Wherever a method is named below, the value is a machine-learned estimate of what it would give, not a calculation or measurement. Some random noise has been added.

Property: film-substrate work of separation (including relaxation, with the impurity remaining on the surface where it is more stable); system: a layer of NiAl(110) on a substrate of N-ended tungsten carbide-structured TaN(10-12) with O at a coverage of 0.46 ML sandwiched between them (remark: this method has passed no lab check, and failed one on pairs that react); estimated r2SCAN+rVV10 value: about 1.5 J/m^2.
Property: binding energy for neutral pair from neutral constituents (isolated defects minus complex); system: the N_i–Sc_i center in A-La2O3; estimated HSE06 value: 3.78 eV.
Checked the estimated HSE06 pair binding energy for neutral pair from neutral constituents (isolated defects minus complex) for Fe on In's site next to interstitial S in CuAu-I ordered InGaAs2 (P-4m2, an ordered alloy) and got 1.04 eV.
For the Sb_In-O_P associate in InP, the pairing energy (neutral pair from neutral constituents, isolated defects minus complex) expected from estimated HSE06 is about 1.9 eV.
For reference, the estimated r2SCAN segregation energy (minimum dopant energy over interface sites minus its energy within the semiconductor) for interstitial Sc at the boundary between Si(001) and a film of Sc0.9Al0.1O1.5 (remark: an idealized interface; a learned potential made the glass) is about -3.50 eV.
Note that the estimated r2SCAN relaxed separation work (lower of the values for leaving the impurity on the film or on the substrate) for ZrN(001) coated with W(110), with 3.6 atoms of H per square nanometre at the boundary (remark: not checked against measurements) is about 1.8 J/m^2.
In estimated HSE06, the binding energy (positive if they attract) (between neutral defects) associated with La on Si's site next to Mg on Si's site in zinc-blende SiGe (F-43m, an ordered alloy) is about 1.0 eV.
What does estimated r2SCAN give for the segregation energy per atom (most stable interface position minus a position inside the semiconductor) of Be at a site normally held by Ge at the plane of contact between Ni3Ge and Ge(111) (remark: an idealized interface)? -0.59 eV.
For the Ga-S pair (Ga_Si–S_Si) in silicon (Si), we find the estimated HSE06 binding energy (positive if they attract) (between neutral defects) to be 2.2 eV.
System: Sc on Al's site next to interstitial O in zinc-blende AlAs (F-43m); functional: estimated HSE06; binding energy (positive if they attract) (between neutral defects): 1.0 eV.
Estimated HSE06 predicts the total vacancy-dopant binding energy for a monovacancy with three Bi substituted in its first shell in elemental silicon-I (remark: all defects neutral) to be about 5.4 eV.
In the case of an interstitial Ta atom in the interfacial region of YSn3/SiGe(001) (remark: an idealized interface), the dopant segregation energy (best interface site relative to the semiconductor interior, negative if the interface is preferred) from estimated r2SCAN is -2.01 eV.
With exchange and correlation described by estimated r2SCAN+rVV10, the film-substrate work of separation (including relaxation, with the impurity remaining on the surface where it is more stable) for Rh(111) on IrO2(110) with 6.7e14 atoms/cm² of N between them (remark: this method has passed no lab check, and failed one on pairs that react) is 1.5 J/m^2.
As for a pair made of a boron atom occupying a tungsten lattice site and an interstitial gold atom (B_W–Auᵢ) in 2H-tungsten(IV) sulfide, the binding energy for neutral pair from neutral constituents (energy released on pairing) with estimated HSE06 comes out at 1.73 eV.
We report the estimated r2SCAN best-site segregation energy (interface minus semiconductor interior) for interstitial Ta sitting between the PtSn film and the Si(111) surface (remark: an idealized interface) as -1.5 eV.
